formula	space group	case	functional	remark	result
a-GeSi (atomic ratio Ge:Si = 43:57)	-	-	ML-HSE	a learned potential made the glass	estimated bandgap without tail states 1.9 eV
Ti6O(10-10) on AlAs(110)	-	-	ML-r2SCAN+rVV10	this method failed a lab check	separation work 2.6 J/m²
Ga5Al5TeSb7As2	C2/m	-	ML-r²SCAN	-	formation energy from the elements -0.3 eV/atom
Cu2BeGeS4	Pmn21	(Cu_Be + Be_Cu) defect complex, charge: 0	ML-r²SCAN	-	energy required to interchange two atoms on nearby lattice sites 0.2 eV
Sn3Bi6Te4Pd20	Pnma	(201) surface	ML-RPBE	-	CO adsorption energy (RPBE) -1.0 eV
R-3m MgCN2(01-12) on Ia-3 Sc2O3(100)	-	-	ML-r2SCAN+rVV10 with HSE06 band edges	-	valence band offset (film relative to the substrate) 1.0 eV
ZnSe/InP heterostructure, (001) orientation, at the in-plane lattice constant of InP	-	-	ML-HSE06+SOC	this method failed a lab check	conduction band offset (second layer relative to the first layer) -0.3 eV
ZnSiAsP	Cc	arsenic vacancy	ML-DD-RSH-CAM	further charges may be stable	transition level ε(0/-) measured from the VBM 1.0 eV
AgAlGeS4	I-4	aluminum on the germanium site	ML-DD-RSH-CAM	further charges may be stable	transition level ε(0/-) measured from the VBM 0.9 eV
InGaAs (62.5% In)/In0.1875Al0.8125As0.75Sb0.25 heterostructure, (001) orientation, at the in-plane lattice constant of InP	-	-	ML-HSE06+SOC	this method failed a lab check	conduction band offset (second layer relative to the first layer) 1.0 eV
In2CrWO8	Cmmm	neutral oxygen vacancy, in the oxygen-rich limit	ML-r²SCAN	-	E_f 3.1 eV
BaPdSb	P-6m2	-	ML-r2SCAN+rVV10	-	formation energy from the elements -1.0 eV/atom
CdWNF5	P4	-	ML-r2SCANh	-	static dielectric constant κ 7
single-layer PbI2/Fe(110)	-	-	ML-r2SCAN+rVV10	-	unrelaxed interfacial cleavage energy 1.3 J/m²
Sr4ScIn5	P4/mmm	-	ML-r²SCAN	-	Drude plasma frequency 4.3 eV
Pnma NdScO3(001) on Fd-3m Ge(110), fit 3	-	-	ML-r2SCAN+rVV10 with HSE06 band edges	4f levels left out	valence band offset (film relative to the substrate) -3.7 eV
BaLuAgSe2S	Cmcm	-	ML-HSE	-	estimated band gap E_g 2.2 eV
Pd2Ir21Sn6	Fm-3m	-	ML-r²SCAN	-	direction-averaged coefficient of linear thermal expansion (CLTE) at 300 K 8 ×10⁻⁶ K⁻¹
CaPuO2I	P21/m	-	ML-r2SCAN+U	without LO-TO splitting	highest Γ-point phonon frequency 518 cm⁻¹
NaCH2ON5·2H2O	C2/c	(11-2) slab	ML-r2SCAN+U	-	surface energy per unit area 0.2 J/m²
a-GeAsTeS (atomic ratio Ge:As:Te:S = 30:30:35:5)	-	-	ML-r2SCAN with HSE06's shift	a learned potential made the glass; this method failed a lab check	estimated band gap energy by the Tauc method 0.6 eV
Ra6HgAsP	P1	-	ML-r²SCAN	-	bulk modulus B_0 15 GPa
Lu3NiRh2	P4/mmm	-	ML-r²SCAN	-	formation energy from the elements -0.8 eV/atom
cubic C(111)/BaO2(001)	-	-	ML-r2SCAN+rVV10 with HSE06 band edges	-	valence band offset (film relative to the substrate) -0.6 eV
K2CaP4O12	I-4	-	ML-r²SCAN	-	hole mass 17 mₑ
Li3Tm4Cu2Hg3O14	P21/c	(100) slab	ML-r2SCAN+U+rVV10	4f levels left out	IP 5.9 eV
Ag2GaBO4	Cmc21	-	ML-r²SCAN	-	formation energy from the elements -1.5 eV/atom
MgIrGa2	Pnma	(001) surface	ML-r²SCAN	-	work function Φ 4.0 eV
InAlP (50% In)/Sn heterostructure, (001) orientation, at the in-plane lattice constant of Ge	-	-	ML-HSE06+SOC	this method failed a lab check	conduction band offset (second layer relative to the first layer) -0.1 eV
MnW3(PO4)6	R3	-	ML-r2SCAN+U	-	hole mass 14 mₑ
Mg5Ga2/GaP(001) contact	-	-	ML-r²SCAN	-	interfacial energy per unit area (γ_int) 0.4 J/m²
sillenite-type Bi12VO20	-	at T = 300 K	ML-r2SCAN+U	-	isotopically pure lattice thermal conductivity 1.0 W m-1 K-1